# A fitted model's guesses for known or invented materials (not simulated directly)

a (0001)-oriented BeHfO3 surface (R-3c) (from the bulk band edges) was studied in ML-HSE, where its ionization energy equals 8.35 eV.
Within ML-HSE, a (100)-oriented orthorhombic BiF3 surface (from the bulk band edges) is found to have an ionization energy of 8.82 eV.
Within ML-r²SCAN, a (11-22)-oriented Ca6GaN5 surface (P63/mcm) (from the bulk band edges) is found to have an ionization energy of 3.03 eV.
Within ML-r²SCAN, a (001)-oriented SrLa2O4 surface (Pnma) (from the bulk band edges) is found to have an ionization energy of 5.24 eV.
a (11-20)-oriented La3MgGaS7 surface (P63) (from the bulk band edges) was studied in ML-HSE, where its ionization energy equals 4.83 eV.
Within ML-HSE, a (102)-oriented Ac2MoO6 surface (I-42m) (from the bulk band edges) is found to have an ionization energy of 7.01 eV.
The (001) surface of C22H18 (P-1) (from the bulk band edges) was studied in ML-r²SCAN, where its ionization energy equals 4.74 eV.
The (100) surface of SrGa2O4 (Pnma) (from the bulk band edges) was studied in ML-r²SCAN, where its ionization energy equals 4.47 eV.
a (100)-oriented GaSbS surface (P21/c) (from the bulk band edges) was studied in ML-HSE, where its ionization energy equals 5.37 eV.
The (001) surface of C6H8O2 (C2/m) (from the bulk band edges) was studied in ML-r²SCAN, where its ionization energy equals 5.91 eV.
The (100) surface of KLi2VS4 (I-42m) (from the bulk band edges) was studied in ML-HSE, where its ionization energy equals 7.03 eV.
Within ML-HSE, the (010) surface of Sr7In2Te6F8 (C2/m) (from the bulk band edges) is found to have an ionization energy of 4.48 eV.